# Machine-learning estimates

Compound & Symmetry & System & Theory & Remark & (0/+) defect level above the top of the valence band [eV] \\
\hline
cubic SeTe$_3$Zn$_4$ & P$\bar{4}$3m & native Te interstitial ($\mathrm{Te_{i}}$) & ML-r2SCAN+rVV10 with HSE06 band edges & further charges may be stable & 0.33 \\
ZnAl2As2Te & Pmn21 & Al vacancy & ML-r2SCAN with HSE06 band edges & further charges may be stable & 0.42 \\
SrBi2O4 & C2/m & Ni on Bi's site & ML-r2SCAN+rVV10 with HSE06 band edges & further charges may be stable & 0.89 \\
orthorhombic Mg$_2$O$_4$Ti & Imma & Zn on the Mg site ($\mathrm{Zn_{Mg}}$) & ML-DFT-HSE06 & further charges may be stable & 1.03 \\
triclinic C$_{20}$H$_{15}$NO & P$\bar{1}$ & native O interstitial ($\mathrm{O_{i}}$) & ML-DFT-HSE06 & further charges may be stable & 0.27 \\
monoclinic Cd$_3$S$_2$Se & Cc & S antisite on the Cd site ($\mathrm{S_{Cd}}$) & ML-DFT-HSE06 & further charges may be stable & 0.58 \\
Li4SrP2 & R-3m & Ho on Sr's site & ML-r2SCAN with HSE06 band edges & further charges may be stable; 4f levels left out & 1.63 \\
hexagonal Bi$_2$O$_9$Si$_3$ & P6$_3$/m & Sn on the Bi site ($\mathrm{Sn_{Bi}}$) & ML-r2SCAN with HSE06 band edges & further charges may be stable & 1.90 \\
rhombohedral Al$_7$GaO$_{12}$ & R$\bar{3}$ & Si on the Ga site ($\mathrm{Si_{Ga}}$) & ML-r2SCAN with HSE06 band edges & further charges may be stable & 6.72 \\
orthorhombic F$_2$OPt & Pca2$_1$ & Te on the O site ($\mathrm{Te_{O}}$) & ML-DD-RSH-CAM & further charges may be stable & 1.25 \\
monoclinic CoCrO$_6$Y$_2$ & P2$_1$/c & native Y interstitial ($\mathrm{Y_{i}}$) & ML-DD-RSH-CAM & further charges may be stable & 3.33 \\
cubic GaP & F$\bar{4}$3m & native P interstitial ($\mathrm{P_{i}}$) & ML-DFT-HSE06 & further charges may be stable & 0.85 \\
rhombohedral O$_{12}$WY$_6$ & R$\bar{3}$ & vacant O site ($\mathrm{Va_{O}}$) & ML-DFT-HSE06 & further charges may be stable & 4.00 \\
Ba2ZnMoO6 & Pmc21 & O vacancy & ML-r2SCAN with HSE06 band edges & further charges may be stable & 3.29 \\
WMoSe4 & Cmm2 & interstitial Cu & ML-DD-RSH-CAM & further charges may be stable & 1.33 \\
monoclinic Al$_2$As$_4$Ba$_2$Ca & C2/m & La on the Ba site ($\mathrm{La_{Ba}}$) & ML-DD-RSH-CAM & further charges may be stable & 0.83 \\
triclinic Ge$_2$NaO$_6$Sc & P1 & vacant O site ($\mathrm{Va_{O}}$) & ML-DFT-HSE06 & further charges may be stable & 2.60 \\
hexagonal CSi & P6$_3$mc & Al on the C site ($\mathrm{Al_{C}}$) & ML-r2SCAN with HSE06 band edges & further charges may be stable & 1.34 \\
monoclinic Be$_2$O$_7$V$_2$ & P2$_1$/c & vanadium antisite on the Be site & ML-DFT-HSE06 & further charges may be stable & 3.17 \\
triclinic P$_6$Rb$_4$Se$_{18}$Th$_2$ & P$\bar{1}$ & Ba on the Se site ($\mathrm{Ba_{Se}}$) & ML-DFT-HSE06 & further charges may be stable & 1.09 \\
monoclinic Mg$_6$S$_5$Se & C2/m & Eu on the Mg site ($\mathrm{Eu_{Mg}}$) & ML-DFT-HSE06 & further charges may be stable & 1.24 \\
Mg15SnTe16 & I-43m & V on Mg's site & ML-DFT-HSE06 & further charges may be stable & 0.54 \\
trigonal LaO$_{10}$PdSrTe & P3 & native Te interstitial ($\mathrm{Te_{i}}$) & ML-DFT-HSE06 & further charges may be stable & 2.00 \\
tetragonal Cd$_2$P$_4$SiSn & I$\bar{4}$ & Sb on the Sn site ($\mathrm{Sb_{Sn}}$) & ML-DFT-HSE06 & further charges may be stable & 1.51 \\